Compound & Symmetry & System & Method & Remark & Result \\
\hline
glassy Si$_{0.57}$Al$_{0.43}$O$_{0.911}$N$_{0.583}$ & - & - & ML-r2SCAN & a learned potential made the glass & predicted E$_{gap}$ (incl. tail states) 3.5 eV \\
MnSi & P6/mmm & (11-21) surface & ML-r2SCAN & - & electron work function 4.4 eV \\